Estimated by a model fitted to DFT

Formula & Theory & Remark & Work of separation [J m-2] \\
\hline
W(111) [Im$\bar{3}$m] on a Pd(110) [Fm$\bar{3}$m] substrate & ML-r2SCAN+rVV10 & - & 5.59 \\
R-3m CaCN2(01-12) on I-42d CuAlS2(110) & ML-r2SCAN+rVV10 & - & 1.25 \\
Fe(110) on BaSO$_4$(100) & ML-r2SCAN+rVV10 & this method failed a lab check: a work of adhesion's change between two substrates & 0.71 \\
P63/mmc Os(10-11) on Pnma PtGe(001) & ML-r2SCAN+rVV10 & - & 3.94 \\